ML estimates for materials that may not exist (not calculations)

According to ML-r²SCAN, orthorhombic Ce$_3$Hf$_9$Ta$_6$Mo$_2$Ir$_{12}$ (Pmmm) has a plasma frequency ω$_p$ of 2.96 eV. According to ML-r²SCAN, hexagonal Pd$_6$Ge$_2$P (P$\bar{6}$2m) has a plasma frequency ω$_p$ of 4.34 eV. According to ML-r²SCAN, orthorhombic Y-Au-Ga compound Y$_2$Au$_3$Ga$_5$ (Cmc2$_1$) has a plasma frequency ω$_p$ of 3.56 eV. At the ML-r²SCAN level, Ra3Au4Ag2 (Immm) shows a plasma frequency ω$_p$ of 3.66 eV. At the ML-r²SCAN level, orthorhombic Sc-Ti-Al compound Sc$_5$TiAl$_6$ (Immm) shows a plasma frequency ω$_p$ of 2.74 eV. At the ML-r²SCAN level, hexagonal Sr$_6$Hf$_9$Sn$_3$As$_4$P$_8$ (P$\bar{6}$m2) shows a plasma frequency ω$_p$ of 2.52 eV. At the ML-r²SCAN level, tetragonal Er-Ni-Ru compound Er$_4$NiRu$_3$ (P4/mmm) shows a plasma frequency ω$_p$ of 5.11 eV. At the ML-r²SCAN level, BaAg2Ga3 (R3m) shows a plasma frequency ω$_p$ of 4.60 eV.